# Values estimated by a neural network for materials that may not exist (not calculations)

We ran ML-r²SCAN+rVV10 on a neutral O-site vacancy (VO) in ScAlBrO2F [I-42m, #121] (at the O-rich extreme) and found that its ΔE_f is 6.7 eV.
We ran ML-DFT-r2SCAN on a neutral Cu-site vacancy (VCu) in Cu2TiCo [Fm-3m, #225] (at the Cu-rich extreme) and found that its ΔE_f is 1.0 eV.
When a neutral Y-site vacancy (VY) in YMgSe2 [R3m, #160] (at the Y-rich extreme) is calculated with ML-DFT-r2SCAN, the ΔE_f is 0.7 eV.
We ran ML-DFT-r2SCAN on a neutral Se-site vacancy (VSe) in Ti2SiB2Se5 [R3m, #160] (at the Se-rich extreme) and found that its ΔE_f is 3.0 eV.
We ran ML-DFT-r2SCAN on a neutral Zr-site vacancy (VZr) in Zr3Si2 [P4/mbm, #127] (at the Zr-rich extreme) and found that its ΔE_f is 3.8 eV.
We ran ML-DFT-r2SCAN on a neutral P-site vacancy (VP) in Ca3Cu2P3Au [P2_1/c, #14] (at the P-rich extreme) and found that its ΔE_f is 2.4 eV.
When a neutral O-site vacancy (VO) in UO2Br2 [Pnma, #62] (at the O-rich extreme) is calculated with ML-PBE0, the ΔE_f is 3.7 eV.
When a neutral Sc vacancy in ScZrFe2 [P4/mmm] (Sc-rich) is calculated with ML-DFT-r2SCAN, the ΔE_f is 2.5 eV.
When a neutral Pd-site vacancy (VPd) in PdCoRh2 [P4/mmm, #123] (at the Pd-rich extreme) is calculated with ML-DFT-r2SCAN, the ΔE_f is 1.6 eV.
We ran ML-r²SCAN+rVV10 on a neutral Te-site vacancy (VTe) in In2TeS [P-6m2, #187] (at the Te-rich extreme) and found that its ΔE_f is 1.8 eV.
We ran ML-DFT-r2SCAN on a neutral Te-site vacancy (VTe) in Bi8Te [Pnma, #62] (at the Te-rich extreme) and found that its ΔE_f is 1.4 eV.
We ran ML-DFT-r2SCAN on a neutral N-site vacancy (VN) in Na4Al2C5N10 [R-3, #148] (at the N-rich extreme) and found that its ΔE_f is 3.1 eV.